Surrogate-model predictions

1. ferroelectric orthorhombic hafnium oxide, Cd_Hf–F_O center: surrogate hybrid DFT (HSE06) E_b (positive = bound) for neutral pair from neutral constituents 5.24 eV
2. monoclinic zirconia [P2₁/c], Si_O–Cuᵢ center: surrogate hybrid DFT (HSE06) E_b (positive = bound) for Fermi level at the host's own trapped hole's level -2.64 eV
3. wurtzite GaN [P63mc], Na on Ga's site next to interstitial Na: surrogate hybrid DFT (HSE06) (remark: shallow levels aren't counted) charge-state transition level (0/-) under the CBM 2.56 eV
4. 4H-SiC [P63mc], Be on C's site next to Ti on Si's site: ML-estimated hybrid DFT (HSE06) E_b (positive = bound) for Be_C (q = -2) + Ti_Si (q = 0) → (Be_C-Ti_Si) (q = -2) 0.34 eV
5. 2H-MoS2 [P63/mmc], Cl on S's site next to Sc on Mo's site: ML-estimated hybrid DFT (HSE06) E_b (positive = bound) for Cl_S (q = +1) + Sc_Mo (q = -2) → (Cl_S-Sc_Mo) (q = -1) 1.45 eV
6. wurtzite ZnO [P63mc], C on O's site next to P on Zn's site: surrogate hybrid DFT (HSE06) (remark: shallow levels aren't counted) charge-state transition level (+/0) referenced to the VBM 2.2 eV
7. rutile titanium dioxide, Cu_Ti–V_O center: surrogate hybrid DFT (HSE06) (remark: shallow levels aren't counted) charge-state transition level (0/-) referenced to the VBM 1.71 eV
8. cubic Sc2O3 [Ia-3], Hf on Sc's site next to interstitial Fe: ML-estimated hybrid DFT (HSE06) E_b (positive = bound) for n-type limit, E_F = E_c 0.46 eV
9. alpha-alumina [R3̄c], P_Al–Si_Al center: surrogate hybrid DFT (HSE06) (remark: shallow levels aren't counted) charge-state transition level (+/-) referenced to the VBM 5.68 eV
10. HfZrO4 [Pc], interstitial Cu next to interstitial H, an ordered alloy: ML-estimated hybrid DFT (HSE06) E_b (positive = bound) for Cuᵢ (q = +2) + Hᵢ (q = +1) → (Cuᵢ-Hᵢ) (q = +3) -0.24 eV
11. β-gallium oxide, Na_Ga–W_Ga center: surrogate hybrid DFT (HSE06) E_b (positive = bound) for Fermi level at the host's own trapped hole's level 0.35 eV
12. InGaZnO₄ (IGZO) [P2/m], Crᵢ–Feᵢ center, ordered mixed crystal: ML-estimated hybrid DFT (HSE06) E_b (positive = bound) for E_F = E_v + E_g/2 -0.39 eV
13. alpha-quartz silica, Be_Si–I_O center: ML-predicted hybrid DFT (HSE06) E_b (positive = bound) for n-type limit, E_F = E_c 1.99 eV
14. zinc-blende SiGe, Pd_Ge–Hᵢ center, ordered mixed crystal: ML-estimated hybrid DFT (HSE06) E_b (positive = bound) for Pd_Ge (q = 0) + Hᵢ (q = +1) → (Pd_Ge-Hᵢ) (q = +1) 0.79 eV
15. BN (boron nitride) [F4̄3m], migration of the bromine interstitial, zinc-blende, -1 charge state: ML-DFT (r2SCAN) migration barrier 1.66 eV
16. GaAs (gallium arsenide), N_As–Coᵢ center: ML-hybrid DFT (HSE06) (remark: shallow levels aren't counted) charge-state transition level (+/-) referenced to the VBM 1.31 eV